Approximate values from a learned model (not simulated directly)

RhNiMn2 (I-4m2) by ML-DFT (r2SCAN) → ρλ product along the least favorable axis 17.6 ×10⁻¹⁶ Ω m²
Ge3MoRu4 (R-3m) by ML-DFT (r2SCAN) → ρλ product along the least favorable axis 25.9 ×10⁻¹⁶ Ω m²
Ca3InSc3Te8 (R-3m) by ML-DFT (r2SCAN) → ρλ product along the least favorable axis 203 ×10⁻¹⁶ Ω m²
In4CdGe (P312) by ML-DFT (r2SCAN) → ρλ product along the least favorable axis 14.1 ×10⁻¹⁶ Ω m²
Al6Pd3Mg (P21/m) by ML-DFT (r2SCAN) → ρλ product along the least favorable axis 31.6 ×10⁻¹⁶ Ω m²
Ru6Ir9MoNi6 (Immm) by ML-DFT (r2SCAN) → ρλ product along the least favorable axis 11.6 ×10⁻¹⁶ Ω m²
Ni3Mn4Sc2P3 (C2/c) by ML-DFT (r2SCAN) → ρλ product along the least favorable axis 60 ×10⁻¹⁶ Ω m²
BiPt6Pd5 (Immm) by ML-DFT (r2SCAN) → ρλ product along the least favorable axis 12.5 ×10⁻¹⁶ Ω m²
In4Fe2Sc5 (Pbam) by ML-DFT (r2SCAN) → ρλ product along the least favorable axis 54 ×10⁻¹⁶ Ω m²
Ru8La3Sb8 (P4/mmm) by ML-DFT (r2SCAN) → ρλ product along the least favorable axis 51 ×10⁻¹⁶ Ω m²
CoMgSb6 (C2/m) by ML-r2SCAN+rVV10 → ρλ product along the least favorable axis 48.7 ×10⁻¹⁶ Ω m²
Ca4Au3Sn (Pmm2) by ML-DFT (r2SCAN) → ρλ product along the least favorable axis 42.5 ×10⁻¹⁶ Ω m²
VZnHg5Te5Au6 (Pmm2) by ML-DFT (r2SCAN) → ρλ product along the least favorable axis 184 ×10⁻¹⁶ Ω m²
Zn2Sc2Y (Cmcm) by ML-DFT (r2SCAN) → ρλ product along the least favorable axis 30.3 ×10⁻¹⁶ Ω m²
Gd2MgRh3 (P-3m1) by ML-DFT (r2SCAN) → ρλ product along the least favorable axis 21.0 ×10⁻¹⁶ Ω m²
TiZnSc2 (Pmm2) by ML-DFT (r2SCAN) → ρλ product along the least favorable axis 51 ×10⁻¹⁶ Ω m²
CoTi2C4 (Ibam) by ML-DFT (r2SCAN) → ρλ product along the least favorable axis 38.9 ×10⁻¹⁶ Ω m²
GaPt2Y (I4/mmm) by ML-DFT (r2SCAN) → ρλ product along the least favorable axis 40.6 ×10⁻¹⁶ Ω m²
In8PdBa2 (P4/mmm) by ML-DFT (r2SCAN) → ρλ product along the least favorable axis 27.8 ×10⁻¹⁶ Ω m²
ZnAu2Ba5 (I4/mcm) by ML-DFT (r2SCAN) → ρλ product along the least favorable axis 45.1 ×10⁻¹⁶ Ω m²
Pt3CuHf3Ge2 (P-62m) by ML-DFT (r2SCAN) → ρλ product along the least favorable axis 40.7 ×10⁻¹⁶ Ω m²
AuZnGa2Co2Zr2 (P-4m2) by ML-DFT (r2SCAN) → ρλ product along the least favorable axis 36.7 ×10⁻¹⁶ Ω m²
V6Cu2O15 (P-1) by ML-r2SCAN+U → ρλ product along the least favorable axis 453 ×10⁻¹⁶ Ω m²
La5Ni2Mg5 (C2/m) by ML-DFT (r2SCAN) → ρλ product along the least favorable axis 33.5 ×10⁻¹⁶ Ω m²
SnSc5Si2 (I4/mcm) by ML-DFT (r2SCAN) → ρλ product along the least favorable axis 32.5 ×10⁻¹⁶ Ω m²
Fe3W4V2 (P-3m1) by ML-DFT (r2SCAN) → ρλ product along the least favorable axis 20.2 ×10⁻¹⁶ Ω m²
Ir2RuCoO8 (Cmmm) by ML-r2SCAN+U → ρλ product along the least favorable axis 63 ×10⁻¹⁶ Ω m²
NiCo2 (Cmcm) by ML-DFT (r2SCAN) → ρλ product along the least favorable axis 8.5 ×10⁻¹⁶ Ω m²
Cu7NiBa2 (P-4m2) by ML-DFT (r2SCAN) → ρλ product along the least favorable axis 32.3 ×10⁻¹⁶ Ω m²
CaAu12 (I4/mmm) by ML-DFT (r2SCAN) → ρλ product along the least favorable axis 17.6 ×10⁻¹⁶ Ω m²
CaZnAl2 (Cmcm) by ML-DFT (r2SCAN) → ρλ product along the least favorable axis 22.9 ×10⁻¹⁶ Ω m²
Cu3La4Si (P4/mmm) by ML-DFT (r2SCAN) → ρλ product along the least favorable axis 25.9 ×10⁻¹⁶ Ω m²